Estimates from a network trained on simulations for real and hypothetical materials (not calculations)

O4ScTa (P2/c), hydrogen interstitial (H(i)) by an ML model of the study of a defect (r²SCAN, against HSE06's band edges, with one trapped carrier's self-interaction removed) (remark: further charges may be stable) -> formation energy of the defect with the Fermi level at mid-gap, under growth conditions that favour it 0.47 eV
C30H10Eu4O26 (P-1), oxygen self-interstitial (O(i)), at the allowed chemical potentials that minimize its formation energy by ML-r²SCAN with HSE06 band edges (remark: further charges may be stable) -> ΔH_f (E_F = E_VBM + E_g/2) 1.92 eV
As6BaO24Pb2Sn3 (R3m), nitrogen dopant on an oxygen site (N(O)), at the allowed chemical potentials that minimize its formation energy by ML-r²SCAN with HSE06 band edges (remark: further charges may be stable) -> ΔH_f (E_F = E_VBM + E_g/2) 3.76 eV
Si3As2Se3 (P21), As vacancy, in the growth that favours it most by ML-r²SCAN+rVV10 with HSE06 band edges (remark: further charges may be stable) -> ΔH_f (E_F = E_VBM + E_g/2) 1.99 eV
InO4V (P2/c), palladium dopant on an oxygen site (Pd(O)), at the allowed chemical potentials that minimize its formation energy by ML-r²SCAN with HSE06 band edges (remark: further charges may be stable) -> ΔH_f (E_F = E_VBM + E_g/2) 1.83 eV
zircon-type HfO4Si, aluminum dopant on a hafnium site (Al(Hf)), at the allowed chemical potentials that minimize its formation energy by ML-r²SCAN with HSE06 band edges (remark: further charges may be stable) -> ΔH_f (E_F = E_VBM + E_g/2) 1.31 eV
wurtzite-stannite Cu2S4SiZn, silver interstitial (Ag(i)) by an ML model of the study of a defect (r²SCAN, against HSE06's band edges) (remark: further charges may be stable) -> formation energy of the defect with the Fermi level at mid-gap, under growth conditions that favour it 2.34 eV
GaHgPS (Pmm2), lanthanum dopant on a mercury site (La(Hg)) by an ML model of the study of a defect (r²SCAN, against HSE06's band edges, with one trapped carrier's self-interaction removed) (remark: further charges may be stable) -> formation energy of the defect with the Fermi level at mid-gap, under growth conditions that favour it 1.54 eV
Sc2Te3 (Fddd), interstitial Cu, in the growth that favours it most by ML-r²SCAN+rVV10 with HSE06 band edges (remark: further charges may be stable) -> ΔH_f (E_F = E_VBM + E_g/2) 0.40 eV
Mg12S9Se4Te3Zn4 (C2/m), selenium self-interstitial (Se(i)), at the allowed chemical potentials that minimize its formation energy by ML-r²SCAN with HSE06 band edges (remark: further charges may be stable) -> ΔH_f (E_F = E_VBM + E_g/2) 2.55 eV
KNaTa2O6 (P21/c), Gd on Na's site, in the growth that favours it most by ML-r²SCAN with HSE06 band edges (remark: further charges may be stable) -> ΔH_f (E_F = E_VBM + E_g/2) -2.72 eV
AgGaMg2Te4 (I-42m), holmium dopant on a tellurium site (Ho(Te)), at the allowed chemical potentials that minimize its formation energy by ML-r²SCAN+rVV10 with HSE06 band edges (remark: further charges may be stable) -> ΔH_f (E_F = E_VBM + E_g/2) 4.06 eV